These calculated values have been blurred a little, so none is exact

Crystal; Space group; System; Functional; Remark; Result
crystalline InGaZnO4, with Ga and Zn ordered in rows; -; missing Ga atom beside substitutional Zn on the Ga sublattice; approximate HSE06; the host may rearrange around Zn_Ga–v_Ga(-1); ε(-1/-3) above the valence band maximum 1.58 eV
CaF2; Fm-3m; Ca vacancy paired with a vacant Ca site; approximate HSE06; "the host may rearrange around v_Ca–v_Ca(-1); the host may rearrange around v_Ca–v_Ca(-2)"; depth of the -1/-2 level below the CBM 7.82 eV
diamond; -; nearest-neighbor pair of substitutional Mg on the C sublattice and Ge substituting for C; approximate HSE06; -; charge-conserving binding energy for Ge_C(0) + Mg_C(+1) → Ge_C–Mg_C(+1) 1.85 eV
polar orthorhombic HfO2; -; Ta atom occupying a Hf site next to an Y_Hf substitution; approximate HSE06; "some electrons of Ta_Hf–Y_Hf(-5) may be the host's own; Ta_Hf–Y_Hf(-5) may not be converged; some electrons of Ta_Hf–Y_Hf(-6) may be the host's own; Ta_Hf–Y_Hf(-6) may not be converged"; (-5/-6) level measured from the valence band maximum 5.47 eV
Si2N2O; Cmc21; vacancy on the O sublattice immediately neighbouring a vacant Si site; approximate HSE06; v_Si can rearrange into a lower defect; binding energy in the neutral charge state 2.91 eV
silicon; -; Te in place of one Si atom beside Se substituting for Si; approximate HSE06; -; charge-neutral pair binding energy 1.18 eV
AlAs; -; Hf interstitial, q = +1, zinc-blende, unpaired electrons: 3; approximate HSE06; If the spin changes on the way, to 1 unpaired electrons, the barrier in r2SCAN could be as low as 1.39 eV; hopping barrier for long-range diffusion (in all three dimensions) 1.92 eV
GeO2; P42/mnm; vacancy-mediated nitrogen diffusion, rutile, on O's site, paired with a vacancy of O, charge +1; approximate r2SCAN; -; migration energy (in all three dimensions) 2.65 eV
m-ZrO2; -; Ta on Zr's site next to a vacancy of Zr; approximate HSE06; v_Zr can rearrange into a lower defect; defect-pair binding energy for Ta_Zr(+1) + v_Zr(-4) → Ta_Zr–v_Zr(-3) 0.44 eV
cubic Y2O3; Ia-3; missing O atom beside Ge on the Y site; approximate HSE06; -; energy lowering upon pairing, Ge_Y(+1) + v_O(0) → Ge_Y–v_O(+1) 2.38 eV
zinc-blende InP; -; Si occupying one In site as a nearest neighbour of O occupying one P site; approximate HSE06; -; E(+2/0) − E_VBM 0.93 eV
α-Al2O3; -; complex of Si on the Al sublattice and the Ti_Al substitutional defect at nearest-neighbour separation; approximate HSE06; -; charge-conserving binding energy for Si_Al(+1) + Ti_Al(-1) → Si_Al–Ti_Al(0) 0.79 eV
hexagonal GaN; -; substitutional Li on the Ga site directly beside C substituting for N; approximate HSE06; C_N–Li_Ga can rearrange into a lower defect; binding energy with pair and constituents neutral 1 eV
rhombohedral LaAlO3; -; diffusing Sn interstitials in charge state +4; approximate r2SCAN; In r2SCAN a form with the displaced host atom further from the guest, or the host further rearranged, lies up to 0.5 eV below the lowest compact form; rate-limiting migration barrier (in all three dimensions) 2.45 eV
HfZrO4; Pc; 1NN complex of Al at a site normally held by Hf with an extra H atom between lattice sites, an ordered alloy; approximate HSE06; -; binding energy for Al_Hf(0) + H_i(+1) → Al_Hf–H_i(+1) 0.25 eV
cubic BN; -; one C atom in place of a host B atom and the C_N substitutional defect on neighbouring sites; approximate HSE06; at or just beyond a band edge in HSE06; (0/-2) level measured from the valence band maximum 6.16 eV